Estimated by a model fitted to DFT

diamond cubic Si [Fd-3m], Pd on Si's site next to interstitial Mn
functional: surrogate HSE06 hybrid DFT
remark: shallow levels aren't counted
acceptor level (0/-) above Ev: 0.99 eV

3C-SiC [F-43m, No. 216], Si-site Au next to C-site vanadium
functional: surrogate HSE06 hybrid DFT
remark: shallow levels aren't counted
donor level (+/0) above Ev: 0.46 eV

sapphire (Al2O3), Al-site Fe next to Al-site Ge
functional: ML-HSE06 hybrid DFT
remark: shallow levels aren't counted
donor level (+/0) above Ev: 3.65 eV

rutile TiO2, Ti-site C next to Ti-site Ta
functional: ML-HSE06 hybrid DFT
remark: shallow levels aren't counted
transition level (4+/3+) above Ev: 0.16 eV

monoclinic ZrO2 [P21/c], As on O's site next to interstitial Co
functional: ML-estimated HSE06 hybrid DFT
remark: shallow levels aren't counted
acceptor level (0/-) above Ev: 4.17 eV

HfZrO4 [Pc], Ta on Hf's site next to W on Zr's site, an ordered alloy
functional: surrogate HSE06 hybrid DFT
remark: shallow levels aren't counted
triple donor level (3+/2+) above Ev: 3.06 eV

monoclinic HfO2, Hf interstitial next to an interstitial N atom
functional: surrogate HSE06 hybrid DFT
remark: shallow levels aren't counted
donor level (+/0) above Ev: 3.99 eV

beta-Si3N4, Si-site Zn next to a Si interstitial
functional: ML-predicted HSE06 hybrid DFT
remark: shallow levels aren't counted
transition level (2-/4-) above Ev: 5.55 eV